Formula	Symmetry	Case	Method	Remark	Result
V5AlP2	I4/mcm	Al and P on each other's sites, charge: 0	ML-r²SCAN	-	defect formation energy E_form of a closely spaced antisite pair 1.2 eV
Fm-3m HfN(100) on Pnnm In4Se3(010)	-	-	ML-r2SCAN+rVV10 with HSE06 band edges	this method failed a lab check	n-SBH -0.1 eV
In5Sn3S12	P-62m	neutral vacancy on the tin sublattice (VSn), μ_Sn at the Sn-rich limit	ML-r²SCAN	-	formation energy 1.2 eV
SnSe (100) [Pnma] covered by trigonal MgAl2C2 (0001)	-	-	ML-r2SCAN+rVV10 with HSE06 band edges	-	VBO (film − the substrate) 0.3 eV
dicesium trisulfide	Cmc2_1	-	ML-r2SCAN+rVV10	-	conduction-band effective mass 0.7 mₑ
Y8Zr5O22	Amm2	-	ML-r2SCAN0	-	static dielectric constant ε0 16
Co16Te7	I-43m	(1 1 0) face	ML-RPBE	-	hydrogen adsorption energy calculated with the RPBE functional -0.4 eV
Y8PdAu2	C2/m	Y and Au on each other's sites, charge: 0	ML-r²SCAN	-	defect formation energy E_form of a closely spaced antisite pair 2.1 eV
amorphous HfSiO4 covered by Pb3Ni	-	-	ML-r²SCAN	a learned potential made the glass; this method failed a lab check	effective work function of the metal on the dielectric 4.3 eV
Sr5AlV2Cr2Pt2	I4/mmm	-	ML-r²SCAN	-	ΔEf -0.3 eV per atom
FeTe homobilayer	-	-	ML-r2SCAN+rVV10	this method failed a lab check	energy per unit area required to separate the layers 0.32 J/m²
TaGe2 on a 3C-SiC (110) substrate	-	-	ML-r²SCAN	-	specific interface energy γi 2.5 J/m²
Li6MnCu2GeSe7	P-1	-	ML-r2SCANh	-	electronic contribution to the dielectric constant 5.7
BeZrF6	Pnma	-	ML-r²SCAN	-	ΔEf -3.8 eV per atom
ScCo4Pt4	I4/m	(001) surface	ML-r²SCAN	-	γ_surf 1.8 J/m²
Bi2SiTe5	P-1	-	ML-r2SCAN+rVV10	-	K0 21 GPa
Ca3Au on a Ga2AsSb (110) substrate	-	-	ML-r2SCAN with HSE06 band edges	this method failed a lab check	n-SBH 0.0 eV
Ag3Zn5B20	P-1	-	ML-r²SCAN	-	K0 156 GPa
amorphous SiO2/HfO2 with a mixed-oxide dipole layer (75% W, 25% Ba)	-	-	ML-r²SCAN	a learned potential made the glass; this method failed a lab check; the HfO2 is largely crystalline	Vth shift -0.63 V
cubic InP (110) covered by cubic RbCaF3 (110)	-	-	ML-r2SCAN+rVV10 with HSE06 band edges	-	VBO (film − the substrate) -5.2 eV
non-crystalline B0.62Si0.38 (2.061 g/cm3)	-	-	ML-r2SCAN+rVV10	a learned potential made the glass	energy of formation 0.4 eV per atom
elemental bismuth-II	-	dilute Ru solute	ML-r2SCAN+rVV10	-	heat of solution with respect to the pure elemental solute 1.9 eV
C32H36Br2B4	P1	-	ML-r2SCAN+rVV10	-	conduction-band effective mass 6 mₑ
Ca2LaReO4(PO4)2	P1	-	ML-r²SCAN	-	predicted band gap Eg 2.9 eV